Surrogate-model predictions

Calculations on Pm-3m Fe4N(110) on top of P21/c LaTaO4(100) with estimated r2SCAN+rVV10 (remark: this method failed a lab check: work of separation) yield a work of separation per unit area of 1.66 J m⁻².

Calculations on Pmmn Cu3Sn(021) on top of P6/mmm YGa2(10-11) with estimated r2SCAN+rVV10 yield a work of separation per unit area of 2.21 J m⁻².

Calculations on P63/mmc Ru2B3(10-12) on top of P-6m2 NbN(10-10) with estimated r2SCAN+rVV10 yield a work of separation per unit area of 3.01 J m⁻².

With estimated r2SCAN+rVV10, we obtain for Fm-3m Co(110) on top of R3m CsGeI3(11-20) (remark: this method failed a lab check: work of separation) a work of separation per unit area of 1.55 J m⁻².

With estimated r2SCAN+rVV10, we obtain for Pm-3m Ca3SnO(100) on P4/nmm SrHBr(001) a work of separation per unit area of 0.36 J m⁻².

Calculations on a Pt(111) coating on Ta-terminated ε-Fe2N-structured Ta2N(0001) with estimated r2SCAN+rVV10 (remark: this method has passed no lab check, and failed one on pairs that react) yield an interface separation energy of 6.47 J m⁻².

With estimated r2SCAN+rVV10, we obtain for P21/m MoTe2(001) on top of I41/amd Sn(100) a work of separation per unit area of 0.45 J m⁻².

With estimated r2SCAN+rVV10, we obtain for C2/m NbAs2(20-1) on top of Fm-3m Au(111) a work of separation per unit area of 1.88 J m⁻².